Surrogate-model predictions

ML-r2SCAN meta-GGA run on TmZr4ScB6Pt2 (Pnma, no. 62) finished: plasma frequency = 2.4 eV
ML-r2SCAN meta-GGA run on BiPb2F2 (I4/mmm, no. 139) finished: plasma frequency = 4.5 eV
ML-r2SCAN meta-GGA run on Cu6AlMgLa8 (C2, no. 5) finished: plasma frequency = 2.1 eV
ML-r2SCAN meta-GGA run on Ru4Mn3V (Pmmm, no. 47) finished: plasma frequency = 4.1 eV
ML-r2SCAN meta-GGA run on Au18Cu2Mn3Mg4 (P4mm, no. 99) finished: plasma frequency = 5.5 eV
ML-r2SCAN meta-GGA run on VCr2N (R-3m, no. 166) finished: plasma frequency = 2.8 eV
ML-r2SCAN meta-GGA run on AlPt2ZnSr (P-6c2, no. 188) finished: plasma frequency = 5.1 eV
ML-r2SCAN meta-GGA run on ScPt2Al (Fm-3m) finished: plasma frequency = 7.1 eV
ML-r2SCAN meta-GGA run on CoSrAs2 (Cmcm, no. 63) finished: plasma frequency = 3.3 eV
ML-r2SCAN meta-GGA run on Mg2Sr (P4/nmm, no. 129) finished: plasma frequency = 4.6 eV
ML-r2SCAN meta-GGA run on Mg4SrGe2 (P4_2/mnm, no. 136) finished: plasma frequency = 3.0 eV
ML-r2SCAN meta-GGA run on Ir6Cu3Al4Nb3 (Cmmm, no. 65) finished: plasma frequency = 3.2 eV